Machine-learning estimates, not calculations

According to surrogate r2SCAN+rVV10, MoSi2(001) on top of Hf3Si2(100) has a separation work of 3.55 J/m2.

According to surrogate r2SCAN+rVV10, Fm-3m PaAs(100) on Cmcm TiSi2(010) has a separation work of 2.23 J/m2.

According to surrogate r2SCAN+rVV10, Pm-3n V3Sb(110) on I4/mmm NbGa3(112) has a separation work of 4.2 J/m2.

According to surrogate r2SCAN+rVV10, Fd-3m YPt2(110) on C2/m Zn2V2O7(021) (remark: this method failed a lab check: work of separation) has a separation work of 2.11 J/m2.

At the surrogate r2SCAN+rVV10 level, NdGa2(10-12) on top of Zr(0001) shows a separation work of 2.81 J/m2.

According to surrogate r2SCAN+rVV10, P6/mmm SrPd5(11-21) on P-3m1 Ta2C(0001) has a separation work of 4.36 J/m2.

At the surrogate r2SCAN+rVV10 level, TmTl(100) on top of YScO3(100) (remark: this method failed a lab check: work of separation) shows a separation work of 2.02 J/m2.

At the surrogate r2SCAN+rVV10 level, Rh(111) on top of TiO(001) shows a separation work of 3.71 J/m2.

According to surrogate r2SCAN+rVV10, I4/mcm Nb5Ge3(211) on P4/nmm Ba2OTe(001) (remark: this method failed a lab check: work of separation) has a separation work of 0.7 J/m2.

According to surrogate r2SCAN+rVV10, MnSb(10-11) on top of NbAs(101) has a separation work of 2.27 J/m2.

According to surrogate r2SCAN+rVV10, BiNbO4(110) on top of Rb2O(110) has a separation work of 1.49 J/m2.

At the surrogate r2SCAN+rVV10 level, Im-3m Mo(100) on I4/mmm Bi2O2Se(103) (remark: this method failed a lab check: work of separation) shows a separation work of 2.75 J/m2.

At the surrogate r2SCAN+rVV10 level, V3Ge(111) on top of Pr2O2S(0001) (remark: this method failed a lab check: work of separation) shows a separation work of 2.4 J/m2.

According to surrogate r2SCAN+rVV10, WB(001) on top of BaH2(100) (remark: this method failed a lab check: work of separation) has a separation work of 2.04 J/m2.

According to surrogate r2SCAN+rVV10, Zr2Se(010) on top of hexagonal CdSe(10-10) (remark: this method failed a lab check: work of separation) has a separation work of 1.62 J/m2.

At the surrogate r2SCAN+rVV10 level, ThN(100) on top of β-W(110) shows a separation work of 3.26 J/m2.